To the reader: each result here is what a machine-learned model estimates the named functional would give, not a calculation or measurement. Some random noise has been added.

At the ML-predicted HSE06 level, the binding energy (energy released when two neutral defects form a neutral pair) for the 1NN complex of Ni occupying one Ge site with the N_i defect in Ge is 1.5 eV.
According to ML-predicted r2SCAN, the interface segregation energy for one Hf atom in an interstitial position located at the Ge(111)/PtGe2 (CaCl2 type) boundary (remark: an idealized interface) equals -2.9 eV.
Our ML-predicted HSE06 estimate of the pair binding energy (neutral charge states, negative if unbound) for interstitial H as a nearest neighbour of the Pd-on-Sn substitution in SnO2 (P42/mnm) is 2.32 eV.
Within ML-predicted HSE06, the binding energy (separated minus paired, all defects neutral) for one W atom in an interstitial position paired with a single Hf atom replacing Si at nearest-neighbour distance in SiC (F-43m) comes to about 0.78 eV.
